Rough figures, taken from calculations and perturbed at random.

Evaluating the dopant energy at the interface relative to that in bulk In0.5Ga0.5As for silicon substituted for gallium or indium at the interface between In0.5Ga0.5As and the InP(001) substrate (1.43×10¹⁴ atoms/cm²) (remark: another sort of site lies lower) with approximate r2SCAN gives about 0.07 eV.
Density functional theory with approximate r2SCAN puts the dopant energy at the interface relative to that in bulk In0.5Ga0.5As for Bi in place of As at the interface of In0.5Al0.5As on In0.5Ga0.5As(001) (0.72×10¹⁴ per cm²) at -0.02 eV.
With approximate HSE06, the E_seg (from bulk Si) for interstitial chlorine at the interface of Si0.75Ge0.25 grown on (001)-oriented silicon (1.69×10¹⁴ atoms/cm²) (remark: the alloy is an ordered stand-in) is about -0.03 eV.
The value we adopt for the approximate r2SCAN dopant energy at the interface relative to that in bulk Si0.5Ge0.5 of a substitutional Sn impurity (Ge or Si site) at the Si0.5Ge0.5-on-Si(110) interface (1.19×10¹⁴ atoms/cm²) (remark: the alloy is an ordered stand-in) is about 0.0 eV.
Note on Al0.25Ga0.75N on (0001) GaN with Bi substitution for N at the interface (0.95×10¹⁴ atoms/cm²): dopant energy at the interface relative to that in bulk GaN with approximate r2SCAN is -0.09 eV.
Evaluating the dopant energy at the interface relative to that in bulk In0.5Al0.5P for In0.5Al0.5P on (001) In0.5Ga0.5P with Te substitution for P at the interface (1.55×10¹⁴ atoms/cm²) with approximate r2SCAN gives about -0.1 eV.
The approximate r2SCAN functional places the dopant energy at the interface relative to that in bulk GaN for germanium substituted for aluminum or gallium at the interface between Al0.25Ga0.75N and the GaN(0001) substrate (0.95×10¹⁴ atoms/cm²) at about 0.07 eV.
The entry for GaAs on Ge(001) with Sn incorporated on Ge sites at the interface (0.78×10¹⁴ atoms/cm²) records the approximate r2SCAN E_seg (from bulk Ge) as -0.2 eV.
[approximate r2SCAN] The dopant energy at the interface relative to that in bulk InP for Zn in place of Ga or In at the interface of In0.5Ga0.5As on InP(001) (1.43×10¹⁴ per cm²) is about -0.19 eV.
